Rough figures, taken from calculations and perturbed at random.

Entry for cadmium in titanium at 900 K: approximate r2SCAN free energy of segregation to grain boundaries = -0.32 eV.
This section concerns Te replacing As at the interface between In<sub>0.25</sub>Ga<sub>0.75</sub>As and the GaAs(001) substrate (1.56·10¹⁴ at./cm²), whose segregation energy (from the interior of GaAs) in approximate r2SCAN is about -0.06 eV.
For a Σ5(310) grain boundary in Mo with O for its tight atom, we find the approximate r2SCAN (Ansatz, on a learned potential's structure, mesh ang: 32) segregation energy per defect to be about -2.69 eV.
This section concerns In_Si at the a-Ti<sub>0.33</sub>Si<sub>0.67</sub>/Si contact (plane 3, site 4, 4 Si neighbours, sample 3), whose segregation energy from the bulk in approximate r2SCAN (VASP, relaxed) is -0.86 eV.
The short answer is that the approximate HSE06 binding energy (positive if they attract) (between neutral defects) for the Mg<sub>Hf</sub>-Ba<sub>Hf</sub> complex in monoclinic hafnium dioxide (remark: the host may rearrange around Ba_Hf–Mg_Hf(0); the host may rearrange around Ba_Hf(0)) is about 1.5 eV.
With approximate PBE0, the transition level above valence band (-3/-6) for the Si<sub>Hf</sub>-N<sub>O</sub> complex in hafnium dioxide (HfO<sub>2</sub>) (Pca2<sub>1</sub>, No. 29) (remark: some electrons of N_O–Si_Hf(-3) may be the host's own; N_O–Si_Hf(-6) may not be converged; some electrons of N_O–Si_Hf(-6) may be the host's own) is 6.01 eV.
The entry for a largely disordered AuSr/a-HfSiO<sub>4</sub> stack (remark: a learned potential made the glass) records the approximate r2SCAN unrelaxed work of separation as 1.83 J/m².
Approximate r2SCAN+rVV10 with HSE06 band edges puts the conduction offset (film less substrate) for BaS<sub>3</sub>(100)/BiSe<sub>2</sub>(10-1) at about 0.30 eV.
In this work, the binding energy (positive if they attract) (between neutral defects) for the Sc<sub>Si</sub>-N<sub>C</sub> complex in 4H-carborundum at the approximate HSE06 level is about 4.4 eV.
What does approximate r2SCAN give for the migration barrier (in all three dimensions) of S migration by the vacancy mechanism in Y2O3 (Ia-3, bixbyite, on O's site, paired with a vacancy of O, charge 0) (remark: At the highest saddle the closed shell isn't the lowest electronic state)? 2.84 eV.
Within the approximate r2SCAN approximation, the partition energy (inside In0.5Ga0.5As less inside InP) for F as an interstitial at the interface of In0.5Ga0.5As on InP(001) (1.43×10¹⁴ per cm²) takes the value -0.14 eV.
For a system consisting of the Ga<sub>Al</sub>-C<sub>O</sub> complex in α-aluminium oxide (R-3c, No. 167) (remark: C_O–Ga_Al(+4) may not be converged; C_O(+4) may not be converged), the approximate r2SCAN binding energy (positive if they attract) (C_O(+4) + Ga_Al(0) → C_O–Ga_Al(+4)) is about 0.4 eV.
For interstitial Ar (Ar<sub>i</sub>) diffusion in tetragonal stannous oxide (charge state 0) (remark: The lowest form's or the saddle's largest moves, in the smaller cell and then in HSE06, add up to over 0.8 Å, so HSE06's value is less sure), the migration barrier (within the (0 0 1) plane) at the approximate HSE06 level of theory is about 0.2 eV.
With the approximate r2SCAN+rVV10 functional, the unrelaxed work of separation for the ML BiOI/Ti<sub>3</sub>C<sub>2</sub>Cl<sub>2</sub> interface works out to about 0.21 J/m².
Q: What is the approximate HSE06 segregation energy (from the interior of GaP) for interstitial H at the GaP/Si(001) interface (1.69·10¹⁴ at./cm²)? A: -0.32 eV.
